Surrogate-model predictions

P-6m2 WC(10-11) on Fm-3m ZrC(100) by surrogate r2SCAN+rVV10 -> work of interfacial separation 3.05 J/m2
Pnma Nb₂C (100) on I4/mcm Ni₂B (101) by surrogate r2SCAN+rVV10 -> work of interfacial separation 4.31 J/m2
Fm3̄m LaMg₃ (110) on C2/c Cu₆Sn₅ (001) by surrogate r2SCAN+rVV10 -> work of interfacial separation 2.11 J/m2
Pmc2₁ AlGaN₂ (010) [wurtzite (10-10)] on Pnma Sr₂Si (001) by surrogate r2SCAN+rVV10 -> work of interfacial separation 1.39 J/m2
P6₃/mmc Co (101̄1) on P2/c MgWO₄ (010) by surrogate r2SCAN+rVV10 (remark: this method failed a lab check: work of separation) -> work of interfacial separation 0.82 J/m2
R3̄m Bi₄Se₃ (0001) on P2₁/m V₂O₅ (001) by surrogate r2SCAN+rVV10 (remark: this method failed a lab check: work of separation) -> work of interfacial separation 0.5 J/m2
Fm-3m Pt(111) on P63/mmc Pr(0001) by surrogate r2SCAN+rVV10 -> work of interfacial separation 4.5 J/m2
Fm-3m YB12(111) on P-421m BaTe3(100) by surrogate r2SCAN+rVV10 (remark: this method failed a lab check: work of separation) -> work of interfacial separation 1.32 J/m2
Rh (001) on tetragonal zirconia-type ZrO₂ (001) by surrogate r2SCAN+rVV10 (remark: this method failed a lab check: a work of adhesion's change between two substrates) -> work of separation (WoS) 1.77 J/m2
Rh (001) on Ta-terminated ε-TaN-type TaN (0001) by surrogate r2SCAN+rVV10 (remark: this method has passed no lab check, and failed one on pairs that react) -> work of separation (WoS) 6.75 J/m2
P63/mmc Hf(0001) on P-6m2 WC(10-10) by surrogate r2SCAN+rVV10 -> work of interfacial separation 5.67 J/m2
I4₁md TaAs (001) on P4̄2₁m BaSe₃ (001) by surrogate r2SCAN+rVV10 (remark: this method failed a lab check: work of separation) -> work of interfacial separation 2.44 J/m2